Machine-learning estimates, not calculations

monoclinic HfO₂, C-for-O substitution next to interstitial Fe (C_O–Feᵢ)
functional: ML-predicted HSE
Eb (positive if bound) for (C_O–Feᵢ)′′ from C_O′′ + Feᵢ×: 0.65 eV

m-ZrO₂, Nb-for-Zr substitution next to interstitial Mn (Nb_Zr–Mnᵢ)
functional: ML-HSE
Eb (positive if bound) for neutral pair from neutral constituents: 0.39 eV

Si, interstitial Cl next to interstitial Mn (Clᵢ–Mnᵢ)
functional: ML-HSE
remark: shallow levels aren't counted
(2+/1+) thermodynamic transition level above the valence band edge: 0.51 eV